Values estimated by a neural network for possibly hypothetical materials.

formula & method & n-type barrier height [eV] \\
\hline
Bi (0001) deposited on B$_{2}$O$_{3}$ (01$\bar{1}$1) & ML-r2SCAN+rVV10 with HSE06 band edges & 2.92 \\
Os (0001) deposited on BaO (110) & ML-r2SCAN+rVV10 with HSE06 band edges & 0.90 \\
Pb (111) deposited on MgSiN$_{2}$ (010) & ML-r2SCAN+rVV10 with HSE06 band edges & 2.87 \\
TiAl(101) on Si3N4(0001) (β-silicon nitride structure) & ML-r2SCAN+rVV10 with HSE06 band edges & 3.47 \\
Os(0001) on AlPO4(10−12) (berlinite structure) & ML-r2SCAN+rVV10 with HSE06 band edges & 3.07 \\
Fe (110) deposited on LiF (001) & ML-r2SCAN+rVV10 with HSE06 band edges & 5.75 \\
Ni (001) deposited on ZnTiO$_{3}$ (10$\bar{1}$4) & ML-r2SCAN+rVV10 with HSE06 band edges & 1.45 \\
W (110) deposited on baddeleyite-type ZrO$_{2}$ ($\bar{1}$11) & ML-r2SCAN+rVV10 with HSE06 band edges & 1.48 \\
TiAl (101) deposited on SrO (110) & ML-r2SCAN+rVV10 with HSE06 band edges & 0.72 \\
Os (0001) deposited on LiYF$_{4}$ (112) & ML-r2SCAN+rVV10 with HSE06 band edges & 4.47 \\
In(101) on LaPO4(001) (monazite structure) & ML-r2SCAN+rVV10 with HSE06 band edges & 2.82 \\
Pd (001) deposited on LiAlO$_{2}$ (100) & ML-r2SCAN+rVV10 with HSE06 band edges & 2.80 \\
Au (111) deposited on Ca-terminated CaSnO$_{3}$ (010) & ML-r2SCAN+rVV10 with HSE06 band edges & 1.62 \\
CuAu (101) deposited on tetragonal zirconia-type ZrO$_{2}$ (101) & ML-r2SCAN+rVV10 with HSE06 band edges & 1.83 \\
Ta (110) deposited on corundum-type In$_{2}$O$_{3}$ (0001) & ML-r2SCAN+rVV10 with HSE06 band edges & -0.74 \\
Bi (0001) deposited on CaF$_{2}$ (111) & ML-r2SCAN+rVV10 with HSE06 band edges & 3.98 \\